formula & functional & remark & mass density ρ$_m$ [g cm⁻³] \\
\hline
a-P–La–B–O–N (27.2 at.% P, 8.1 at.% La, 1.5 at.% B, 25.3 at.% O and 38 at.% N) & ML-r²SCAN+rVV10 & a learned potential made the glass & 3.84 \\
amorphous Sb11Ge7Te82 & ML-r²SCAN+rVV10 & a learned potential made the glass & 5.73 \\
a-GeAsSe (atomic ratio Ge:As:Se = 8:36:56) & ML-r²SCAN+rVV10 & a learned potential made the glass & 4.35 \\
a-Si$_{22.3}$Al$_{9.1}$Sn$_{3.5}$O$_{65.2}$ & ML-r²SCAN+rVV10 & a learned potential made the glass & 2.79 \\